Surrogate-model predictions (not first-principles results):

We ran ML-DFT (r2SCAN) on Ir2TmP2 (I4/mmm, no. 139) and found that its C66 is 116 GPa.

We ran ML-hybrid DFT (HSE06) on In2Ca5Sb6 (Pbam, no. 55) and found that its electronic polarizability volume is 65 Å³ per formula unit.